Machine-learning estimates, not calculations

Ga on Mg's site next to interstitial K in MgO (space group Fm-3m) was studied in estimated HSE06 (remark: shallow levels aren't counted), where its (2+/0) transition level above the valence band equals 5.15 eV.
The lithium–copper complex (LiGa–CuGa) in β-Ga2O3 was studied in ML-estimated HSE06 (remark: shallow levels aren't counted), where its (1+/0) donor level above the valence band equals 0.96 eV.
Interstitial H next to interstitial Mn in 4H-SiC (space group P63mc) was studied in ML-predicted HSE06 (remark: shallow levels aren't counted), where its (0/1-) acceptor level above the valence band equals 3 eV.
The lutetium–carbon complex (LuHf–CO) in ferroelectric orthorhombic HfO2 was studied in surrogate HSE06 (remark: shallow levels aren't counted), where its (1-/2-) double acceptor level above the valence band equals 3.44 eV.
The rhenium–molybdenum complex (ReW–MoW) in 2H-WSe2 (space group No. 194) was studied in estimated HSE06 (remark: shallow levels aren't counted), where its (0/1-) acceptor level above the valence band equals 1.44 eV.
Within ML-HSE06, the sodium–vacancy complex (Na_{i}–V_{O}) in rhombohedral perovskite LaAlO3 (remark: shallow levels aren't counted) is found to have a (3+/1+) transition level above the valence band of 3.32 eV.
Within ML-predicted HSE06, As on O's site next to Sn on In's site in bixbyite In2O3 (space group Ia-3) (remark: shallow levels aren't counted) is found to have a (6+/4+) transition level above the valence band of 0.93 eV.
Within surrogate HSE06, the titanium–sodium complex (TiHf–NaHf) in HfZrO4 (space group No. 7) (chemically ordered alloy) (remark: shallow levels aren't counted) is found to have a (1+/0) donor level above the valence band of 0.73 eV.